Machine-learning estimates, not calculations

R-3m RbTmO2(10-14) on Pnma GeSe(100)
functional: ML-r²SCAN+rVV10
work per unit area to separate the interface into two free surfaces: 0.6 J/m²

rhombohedral Ni3Se2(10-11)/monoclinic As2Se3(010) stack
functional: ML-r²SCAN+rVV10
remark: this method failed a lab check: work of separation
work per unit area to separate the interface into two free surfaces: 0.5 J/m²

face-centered cubic Au(110)/zircon-type CaCrO4(100) stack
functional: ML-r²SCAN+rVV10
remark: this method failed a lab check: work of separation
work per unit area to separate the interface into two free surfaces: 0.6 J/m²

rutile-type IrO2(100)/rhombohedral AgInO2(11-20) stack
functional: ML-r²SCAN+rVV10
remark: this method failed a lab check: work of separation
work per unit area to separate the interface into two free surfaces: 1.8 J/m²

Pnma MoGe2(001) on C2/c BiVO4(010)
functional: ML-r²SCAN+rVV10
remark: this method failed a lab check: work of separation
work per unit area to separate the interface into two free surfaces: 1.3 J/m²

tetragonal YSi2(001)/tetragonal ZrS(001) stack
functional: ML-r²SCAN+rVV10
work per unit area to separate the interface into two free surfaces: 0.7 J/m²

Ta(110)/NaTaO3(001)
functional: ML-r²SCAN+rVV10
remark: this method failed a lab check: a work of adhesion's change between two substrates
reversible work per unit area to separate the interface into two free surfaces: 2 J/m²

L12 TmIn3(100)/tetragonal SnF4(001) stack
functional: ML-r²SCAN+rVV10
remark: this method failed a lab check: work of separation
work per unit area to separate the interface into two free surfaces: 1.9 J/m²

rhombohedral RbTbSe2(10-11)/tetragonal AgGaSe2(110) stack
functional: ML-r²SCAN+rVV10
work per unit area to separate the interface into two free surfaces: 0.4 J/m²

Pm-3m ScPt3(111) on R-3 CaPdF6(01-12)
functional: ML-r²SCAN+rVV10
remark: this method failed a lab check: work of separation
work per unit area to separate the interface into two free surfaces: 2.6 J/m²

Fm-3m TbN(100) on P41212 SiO2(001)
functional: ML-r²SCAN+rVV10
work per unit area to separate the interface into two free surfaces: 2.9 J/m²

orthorhombic Cu2CdGeS4(010)/monoclinic BiVO4(11-1) stack
functional: ML-r²SCAN+rVV10
work per unit area to separate the interface into two free surfaces: 0.4 J/m²